Ho2Ni2TlSb [I-42d], V_Sb; ML-DFT-HSE06 (remark: further charges may be stable; 4f levels left out); donor level (+/0) above E_v 0.31 eV
vacancy-ordered double perovskite Rb2PtI6, Rb_i; ML-DD-RSH-CAM (remark: further charges may be stable); donor level (+/0) above E_v 1.59 eV
CaCuP [P63/mmc], La_Ca; ML-r2SCAN with HSE06 band edges (remark: further charges may be stable); donor level (+/0) above E_v 0.33 eV
Be7NbSi4O17F [Pc], V_O; ML-r2SCAN with HSE06 band edges (remark: further charges may be stable); donor level (+/0) above E_v 3.96 eV
Sr6CaZr(BO3)6 [R-3], N_O; ML-r2SCAN with HSE06 band edges (remark: further charges may be stable); donor level (+/0) above E_v 0.76 eV
Ag2ZnSnTe3S [Cm], V_Sn; ML-r2SCAN+rVV10 with HSE06 band edges (remark: further charges may be stable); donor level (+/0) above E_v 0.27 eV
MgIn2Se4 [Fd-3m], Al on Mg's site; ML-r2SCAN with HSE06 band edges (remark: further charges may be stable); donor level (+/0) above E_v 1.79 eV
ordered HfGe2Te4.5Se0.5 [P1], Se_Ge; ML-r2SCAN+rVV10 with HSE06 band edges (remark: further charges may be stable); donor level (+/0) above E_v 0.16 eV
Cd7InP16 [P1], P_Cd; ML-r2SCAN+rVV10 with HSE06 band edges (remark: further charges may be stable); donor level (+/0) above E_v 0.78 eV
GeAs [F-43m], As_Ge; ML-DD-RSH-CAM (remark: further charges may be stable); donor level (+/0) above E_v 0.82 eV
CsVN2 [Immm], Cs_i; ML-r2SCAN with HSE06 band edges (remark: further charges may be stable); donor level (+/0) above E_v 1.64 eV
Cu2Al2SeS3 [C2], Ni on Cu's site; ML-DD-RSH-CAM (remark: further charges may be stable); donor level (+/0) above E_v 1.77 eV
Sc2HfO5 [Cmcm], Nb_Hf; ML-DD-RSH-CAM (remark: further charges may be stable); donor level (+/0) above E_v 4.90 eV
MgZnTePo [R3m], Al on Mg's site; ML-r2SCAN+rVV10 with HSE06 band edges (remark: further charges may be stable); donor level (+/0) above E_v 1.71 eV
Ba3LaCuAs4 [P2/c], As vacancy; ML-DD-RSH-CAM (remark: further charges may be stable); donor level (+/0) above E_v 0.59 eV
Ba3SiO [Pnma], Si vacancy; ML-DFT-HSE06 (remark: further charges may be stable); donor level (+/0) above E_v 0.58 eV
Cu2CdGeTe4 [I-42m], Ge on Cd's site; ML-DFT-HSE06 (remark: further charges may be stable); donor level (+/0) above E_v 0.27 eV
CsHgTeO3 [R-3m], interstitial O; ML-r2SCAN with HSE06 band edges (remark: further charges may be stable); donor level (+/0) above E_v 0.82 eV
Ga2CS [P-4m2], N on C's site; ML-r2SCAN with HSE06 band edges (remark: further charges may be stable); donor level (+/0) above E_v 1.27 eV
CaNb2O4 [Pbcm], F on O's site; ML-DD-RSH-CAM (remark: further charges may be stable); donor level (+/0) above E_v 0.94 eV
ZnInAsTe [R3m], Al_In; ML-DD-RSH-CAM (remark: further charges may be stable); donor level (+/0) above E_v 0.01 eV
Cs2LiAlH6 [R-3m], Al_i; ML-DFT-HSE06 (remark: further charges may be stable); donor level (+/0) above E_v 3.00 eV
Nb3NiSn3IrRu [P21/c], Ni_i; ML-DD-RSH-CAM (remark: further charges may be stable); donor level (+/0) above E_v 0.40 eV
ordered Hg0.5Zn0.5Te [C2], Li_Zn; ML-DFT-HSE06 (remark: further charges may be stable); donor level (+/0) above E_v 0.01 eV